cubic CuFeNb4S8 (F-43m) by ML-r2SCAN (remark: without LO-TO splitting) -> ω_max(Γ) 401 1/cm
amorphous Si26.8Sc8.5O61.5N3.2 by ML-r2SCAN (remark: a learned potential made the glass) -> energy of formation per atom -3.0 eV/atom
largely disordered SrTa deposited on HfO2, with 7 O/nm² at the interface by ML-r2SCAN (remark: a learned potential made the glass) -> W_sep (unrelaxed) 3.0 J m⁻²
amorphous Si54Ti29Al14Nb3 oxide by ML-r2SCAN+rVV10 (remark: a learned potential made the glass) -> volumetric mass density 2.7 g/cm³